Approximate values from a learned model for possibly hypothetical materials:

ML-r²SCAN with HSE06 band edges predicts that LaRh3 on an AlN(000-1) substrate (remark: this method failed a lab check) has a Schottky barrier height for electrons of 3.15 eV. ML-DFT-r2SCAN gives monoclinic Ba2GeOF6 (space group Cc) an ε(0) of 9.6.